Estimated by a model fitted to DFT

We ran ML-predicted HSE06 on vanadium (V, which isn't a vacancy) on Si's site next to interstitial Li in 4H-SiC [P63mc] and found that its binding energy (positive if they attract) (between neutral defects) is 2.3 eV.

We ran ML-estimated HSE06 on a complex of Cu at an interstitial site and substitutional Mg on the Si site at nearest-neighbour separation in HfSiO4 [I41/amd] and found that its equilibrium binding energy at the valence band's top is -0.01 eV.

We ran estimated HSE06 on a nearest-neighbor pair of a Na atom at an interstitial site and a Mn interstitial in monoclinic HfO2 (remark: shallow levels aren't counted) and found that its +2/+1 charge-state transition energy above the VBM is 3.21 eV.

When an extra, interstitial fluorine atom paired with a hydrogen interstitial in rock-salt MgO is calculated with estimated HSE06 (remark: shallow levels aren't counted), the depth of the 0/-2 level below the CBM is 0.97 eV.

We ran ML-estimated HSE06 on P substituting for O paired with an Y_Zr substitution in m-ZrO2 (remark: shallow levels aren't counted) and found that its energy of the 0/-2 transition above the valence band top is 2.8 eV.

When one Y atom in place of a host Al atom immediately neighbouring Se substituting for N in wurtzite AlN is calculated with ML-HSE06, the binding energy (positive if they attract) (Se_N(+3) + Y_Al(+1) → Se_N–Y_Al(+4)) is 0.43 eV.

When the F_O-Ni_i complex in β-Ga2O3 is calculated with ML-HSE06 (remark: shallow levels aren't counted), the +2/+1 level below the conduction band minimum is 1.47 eV.

When the W_Hf-V_Hf complex in Hf0.5Zr0.5O2 in hafnia's polar orthorhombic form, with Hf and Zr in alternate (001) planes is calculated with ML-estimated HSE06 (remark: shallow levels aren't counted), the transition level for -7/-8 relative to the VBM is 5.53 eV.

We ran estimated HSE06 on C on the Se sublattice paired with an empty Zn lattice site at nearest-neighbour distance in zinc-blende ZnSe [F-43m] (remark: shallow levels aren't counted) and found that its transition level below conduction band (+2/0) is 1.95 eV.

We ran estimated r2SCAN on Nb(i) in charge state +5 in Cu2O (cuprite) and found that its long-range migration barrier is 1.21 eV.

We ran surrogate HSE06 on a nearest-neighbor pair of Na on the Ga site and Be in place of one Ga atom in alpha-GaN and found that its binding energy (Fermi level at mid-gap) is -0.38 eV.

When Fe on Mo's site next to O on S's site in 2H-MoS2 [P63/mmc] is calculated with estimated HSE06, the binding energy for Fe_Mo(0) + O_S(0) → Fe_Mo–O_S(0) is 0.01 eV.